Calculated results with some random noise added

crystal; symmetry; case; theory; remark; result
anatase TiO₂; -; diffusion of the Cl_O-Vac_O complex, charge state +3; approximate r2SCAN; The r2SCAN search in 96 sites also met a path whose top is at only about 1.5 eV; 3D migration barrier 1.97 eV
zinc-blende ZnTe; -; Niᵢ migration, charge state 0; approximate r2SCAN; -; 3D migration barrier 1.19 eV
diamond-cubic Si; -; Taᵢ migration, charge state 0, unpaired electrons: 1; approximate r2SCAN; "If the spin changes on the way, to 3 unpaired electrons, the barrier in r2SCAN could be as low as 2.43 eV; If the spin changes on the way, to 3 unpaired electrons, the barrier in HSE06 could be as low as 2.36 eV"; 3D migration barrier 2.9 eV
BN; P63/mmc; O migration by the vacancy mechanism, hexagonal, on N's site, paired with a vacancy of N, charge +2; approximate HSE06; "The guest and the vacancy have formal charges of one sign, so they may repel, and be kept together only by the definition; At the highest saddle the closed shell isn't the lowest electronic state"; migration energy barrier Em parallel to the (0 0 1) plane 5.7 eV